Caption: MgNb6Cr2Sb2O22 unit cell. ML-estimated energy gap: 3.50 eV.
The ML-estimated fundamental gap of Ge(PbSe2)2 is roughly 1.27 eV.